# Predictions of a model fitted to DFT for known or invented materials (not first-principles results)

| Formula | Theory | Remark | Work of interfacial separation per unit area [J m⁻²] |
|---|---|---|---|
| Sn (100)/KCl (110) stack | ML-r2SCAN+rVV10 | this method failed a lab check | 0.26 |